Machine-learning estimates, not calculations

| formula | theory | remark | work of separation [J m-2] |
|---|---|---|---|
| P63/mmc Re(10-10) on P-3m1 Ni2In3(10-10) | ML-estimated r2SCAN+rVV10 | - | 4.18 |
| HfB2(0001) (P6/mmm) on KrF2(112) (I4/mmm) | ML-estimated r2SCAN+rVV10 | this method failed a lab check: work of separation | 8.05 |
| W2C(010) (Pbcn) on MgF2(101) (P4_2/mnm) | ML-estimated r2SCAN+rVV10 | this method failed a lab check: work of separation | 0.97 |
| P4/mmm CuAu(110) on Pm-3m FeNi3(110) | ML-estimated r2SCAN+rVV10 | - | 3.27 |
| AlGaN2(100) (Pmc2_1) [wurtzite (11-20)] on K3P(10-10) (P6_3/mmc) | ML-estimated r2SCAN+rVV10 | - | 0.77 |
| Zn(0001)/ZnF2(110) stack | ML-estimated r2SCAN+rVV10 | this method failed a lab check: a work of adhesion's change between two substrates | 0.5 |
| Cu(110) (Fm-3m) on TiSi(001) (Pnma) | ML-estimated r2SCAN+rVV10 | - | 2.89 |
| Pm-3m SrHg(110) on P4/nmm NdOCl(001) | ML-estimated r2SCAN+rVV10 | this method failed a lab check: work of separation | 0.51 |
| Cr5B3(101) (I4/mcm) on CaCO3(10-14) (R-3c) | ML-estimated r2SCAN+rVV10 | this method failed a lab check: work of separation | 1.23 |
| V3S(110) (I-42m) on LaMg(110) (Pm-3m) | ML-estimated r2SCAN+rVV10 | - | 2.17 |
| Bi12GeO20(100) (I23) on GaF3(01-12) (R-3c) | ML-estimated r2SCAN+rVV10 | - | 1.17 |
| LaGa2(0001) (P6/mmm) on YZn(100) (Pm-3m) | ML-estimated r2SCAN+rVV10 | - | 3.19 |
| ZrW2(111) (Fd-3m) on CdTe(111)A (F-43m) | ML-estimated r2SCAN+rVV10 | this method failed a lab check: work of separation | 2.25 |
| ZrRh3(111) (Pm-3m) on Na3P(10-10) (P6_3/mmc) | ML-estimated r2SCAN+rVV10 | this method failed a lab check: work of separation | 1.44 |
| P4/mmm SrNb4O6(001) on P4/mmm BaNb4O6(001) | ML-estimated r2SCAN+rVV10 | - | 2.66 |
| Mo3Si(100) (Pm-3n) on LaRu2(100) (Fd-3m) | ML-estimated r2SCAN+rVV10 | - | 4.37 |